crystal, symmetry, functional, conduction-band effective mass [m_0]
scandium gallium hafnium oxide (ScGaHfO₅), "Pm, #6", ML-r2SCAN, 0.59
rubidium magnesium hydride (Rb₂MgH₄), "R3̄, #148", ML-r2SCAN, 0.67
Ba3Si4Ge2O15, Cmce, ML-r2SCAN, 0.48
Na2LiGaAs2, Ibam, ML-r2SCAN+rVV10, 0.49
potassium calcium protactinium sulfide (K₂CaPaS₄), "P2/m, #10", ML-r2SCAN+rVV10, 3.4
Sr₃Be₈Al₆GeSiN₁₆, "P3m1, #156", "ML-HSE06 with spin-orbit coupling where it matters, over all directions", 0.54
FrMgSb, P4/nmm, ML-r2SCAN+rVV10, 0.243
Ba2HCl2F, Pbam, ML-r2SCAN+rVV10, 0.91
CrFe₃Cu₁₀P₈O₃₆, "C2/m, #12", ML-r2SCAN+U, 10.7
potassium calcium magnesium fluoride (K₄CaMg₃F₁₂), "R3m, #160", ML-r2SCAN, 0.57
rubidium sodium thallium bromide (Rb₂NaTlBr₄), "P2/m, #10", ML-r2SCAN+rVV10, 0.59
La3CdGaSe7, P63, ML-r2SCAN+rVV10, 1.01